Surrogate-model predictions

[ML-HSE06] polar orthorhombic HfO2, first-neighbour pair formed by C at a site normally held by O and Cu at an interstitial site (remark: shallow levels aren't counted): ε(+5/+3) measured down from the conduction band edge = 3.41 eV